Ca2ZnO3 (P-3m1)
functional: ML-DFT (r2SCAN)
mean κ_lat at 300 K with no phonon–isotope scattering (r2SCAN phonon BTE): 2.92 W m-1 K-1

Nb8In7LiF48 (R-3)
functional: ML-DFT (r2SCAN)
hole mass: 6.5 m_0